Estimates, from a fitted model

compound | ML-estimated static dielectric constant
GePbSO6 is 24.7
zinc titanium nitride (ZnTiN2) is 18.7
sulfur tetrachloride (SCl4) is 4.76
K3Pb2Cl7 is 17.1
cubic Tl2SiCl6 [Fm-3m, No. 225] is 11.3
CaMn(AsO4)2 is 10.4
KCeTaNbO7 is 43.6
Al2Se3O9 is 7.1
YSbTeSe2 is 52
Sr2CuSi2O7 is 7.9
BaCa2H16Br6O8 is 7.9
Ni3(AsS4)2 [P21/c] is 10.5
Ca0.44Sr0.56MnO3 is 37.4
Se2O3F2 is 8.5
SrV4RuO13 is 11.8
SrBa3Bi4O12 is 35.0
O9ScV3 is 12.7
NdGaS3 is 17.5
Cu0.18Zn0.82SeO3 is 9.0
Ho2ZnCuO5 is 14.0
Al3AsON4 is 8.4
Ba2LaPO6 is 17.7
ZnB2F8 is 4.47
K0.2Na0.8NbO3 is 67
NaVZnO4 is 8.1
SrNa2Ta2O7 is 38.5
C3ClCs6LaO10 is 8.1
Ti3SnO8 is 47.2
SmFeS3 is 22.1
BaZr0.4Ge0.6O3 is 21.0
Cs2BaBrF3 is 7.6
BaLa4Sm2O10 is 28.4